Rough figures, taken from calculations and perturbed at random.

Evaluating the binding energy E_b (energy released on pairing) for neutral defects for C incorporated on the B sublattice complexed with C incorporated on the B sublattice in BN (#216) with approximate HSE06 gives about 1.6 eV.
We report the approximate HSE06 binding energy E_b (energy released on pairing) for neutral defects for Ge on Si's site next to interstitial F in diamond cubic Si (Fd-3m) as 0.3 eV.
The approximate r²SCAN prediction for the lowest obtained energy ΔE_min at 4.71 Å defect spacing and charge -2, measured from the closest-pair configuration of B on Ge's site next to B on Ge's site in diamond-cubic Ge (Fd-3m) is about -0.3 eV.
In the case of Cl on O's site next to S on O's site in wurtzite ZnO (P63mc), the binding energy E_b (energy released on pairing) for (Cl_{O}–S_{O})• formed from Cl_{O}• + S_{O}× from approximate HSE06 is -0.46 eV.
System: C on O's site next to Mg on Zr's site in monoclinic ZrO2 (P21/c); functional: approximate HSE06; binding energy E_b (energy released on pairing) for neutral defects: 4.87 eV.
The approximate HSE06 result for the transition level ε(2-/4-) measured from the VBM of C incorporated on the O sublattice complexed with W incorporated on the Hf sublattice in ordered Hf0.5Zr0.5O2 (#7, ordered alloy) (remark: some electrons of C_O–W_Hf(-4) may be the host's own) is 4.98 eV.
Entry for Na incorporated on the Mg sublattice complexed with Na incorporated on the Mg sublattice in MgO: approximate HSE06 transition level ε(-/2-) measured from the VBM = 0.42 eV.
Modelling a vertical Bi2Te2S/In2Se3-tet heterostructure of monolayers (remark: this method failed a lab check: barrier for holes) with approximate r2SCAN+rVV10 with HSE06 band edges, one finds that the ΔE_v (In2Se3-tet relative to Bi2Te2S) is about -0.30 eV.
The approximate HSE06 result for the binding energy E_b (energy released on pairing) for neutral defects of Si incorporated on the As sublattice complexed with an As monovacancy in cubic BAs (#216) (remark: Si_As–v_As(0) can rearrange into a lower defect; v_As(0) can rearrange into a lower defect) is 1.49 eV.
For Te_Ge or Te_Si at the Ge/Si(110) interface (1.59×10¹⁴ atoms/cm²), approximate r²SCAN gives the solute segregation energy ΔE_seg referenced to a bulk-like site in Si as about -0.1 eV.
With the approximate HSE06 functional, the transition level ε(+/0) measured down from the CBM for O incorporated on the P sublattice in InP works out to 0.08 eV.
